Estimates for ideal, clean interfaces

ML-r2SCAN+rVV10 run on V3Sb(110)/VNi3(112) stack finished: work of interfacial separation = 4.86 J/m2
ML-r2SCAN+rVV10 run on Sc4C3(110)/tetragonal BaTiO3(110) stack finished: work of interfacial separation = 2.15 J/m2
ML-r2SCAN+rVV10 run on P42/mnm CoGa3(001) on Fm-3m TiN(100) finished: work of interfacial separation = 1.86 J/m2
ML-r2SCAN+rVV10 run on P63/mcm Zr5Si3(0001) on Immm Sr2PdO3(001) (remark: this method failed a lab check: work of separation) finished: work of interfacial separation = 1.92 J/m2
ML-r2SCAN+rVV10 run on Ta(110) on O-ended PdCoO2(0001) (delafossite structure) (remark: this method has passed no lab check, and failed one on pairs that react) finished: work of separation (WoS) = 5.41 J/m2
ML-r2SCAN+rVV10 run on Cmcm Zr3AlN(010) on Pnma Ca3SiO(001) (remark: this method failed a lab check: work of separation) finished: work of interfacial separation = 1.55 J/m2
ML-r2SCAN+rVV10 run on Sc-terminated ScB2(11−21) (aluminium diboride type) covered by Ti(0001) (remark: this method has passed no lab check, and failed one on pairs that react) finished: work of separation (WoS) = 2.94 J/m2
ML-r2SCAN+rVV10 run on W5Si3(100)/CuBSe2(110) stack (remark: this method failed a lab check: work of separation) finished: work of interfacial separation = 1.35 J/m2
ML-r2SCAN+rVV10 run on Pt3Si(110)/SrMg2Bi2(0001) stack (remark: this method failed a lab check: work of separation) finished: work of interfacial separation = 1.89 J/m2
ML-r2SCAN+rVV10 run on HoS(100)/FeRh(110) stack finished: work of interfacial separation = 2.05 J/m2
ML-r2SCAN+rVV10 run on R-3m CdCN2(01-12) on Cmcm YBO3(100) finished: work of interfacial separation = 1.21 J/m2
ML-r2SCAN+rVV10 run on Y5Ge3(10-10)/LaAsTe(101) stack (remark: this method failed a lab check: work of separation) finished: work of interfacial separation = 1.43 J/m2
ML-r2SCAN+rVV10 run on Cmce Bi2TeO6(010) on Pm-3m PbTiO3(100) finished: work of interfacial separation = 1.67 J/m2
ML-r2SCAN+rVV10 run on FeNi(101)/Cu2SnTe3(101) stack finished: work of interfacial separation = 1.75 J/m2
ML-r2SCAN+rVV10 run on Ru(0001)/ScPt3(100) stack finished: work of interfacial separation = 4.33 J/m2
ML-r2SCAN+rVV10 run on YZn(110)/CoSi(110) stack finished: work of interfacial separation = 2.99 J/m2
ML-r2SCAN+rVV10 run on WC-terminated W2C(110) (ζ-Fe2N type) covered by Ce(001) (remark: this method has passed no lab check, and failed one on pairs that react) finished: work of separation (WoS) = 4.1 J/m2
ML-r2SCAN+rVV10 run on ErMg(111)/LaGaO3(110) stack (remark: this method failed a lab check: work of separation) finished: work of interfacial separation = 2.67 J/m2
ML-r2SCAN+rVV10 run on PaAs2(001)/CaMnO3(010) stack (remark: this method failed a lab check: work of separation) finished: work of interfacial separation = 1.9 J/m2
ML-r2SCAN+rVV10 run on ZnSb(010)/BiInO3(010) stack finished: work of interfacial separation = 0.88 J/m2
ML-r2SCAN+rVV10 run on RuP2(101)/SrHfO3(010) stack finished: work of interfacial separation = 1.61 J/m2
ML-r2SCAN+rVV10 run on YCu5(10-10)/Sm(0001) stack finished: work of interfacial separation = 2.64 J/m2
ML-r2SCAN+rVV10 run on K(110) on TiO2-ended SrTiO3(001) (cubic perovskite structure) (remark: this method failed a lab check: a work of adhesion's change between two substrates) finished: work of separation (WoS) = 1.15 J/m2
ML-r2SCAN+rVV10 run on YAg(110)/In(110) stack finished: work of interfacial separation = 1.93 J/m2
ML-r2SCAN+rVV10 run on Pt(110)/V3B4(001) stack finished: work of interfacial separation = 5.28 J/m2
ML-r2SCAN+rVV10 run on Be(0001)/Lu2Si2O7(110) stack (remark: this method failed a lab check: work of separation) finished: work of interfacial separation = 0.85 J/m2
ML-r2SCAN+rVV10 run on Mn5Ge3(10-10)/TbZn(100) stack finished: work of interfacial separation = 3.07 J/m2
ML-r2SCAN+rVV10 run on Zr5Al3C(10-11)/ThN(111) stack finished: work of interfacial separation = 2.53 J/m2
ML-r2SCAN+rVV10 run on Mo5Si3(110)/Zr5Si3(10-10) stack finished: work of interfacial separation = 3.92 J/m2
ML-r2SCAN+rVV10 run on BaMoO3(100)/LaZn(110) stack finished: work of interfacial separation = 2.98 J/m2
ML-r2SCAN+rVV10 run on CuZn(110) on B-ended MgB2(10−14) (aluminium diboride structure) (remark: this method has passed no lab check, and failed one on pairs that react) finished: work of separation (WoS) = 2.1 J/m2
ML-r2SCAN+rVV10 run on MgCu2(111)/V2GaC(0001) stack finished: work of interfacial separation = 4.28 J/m2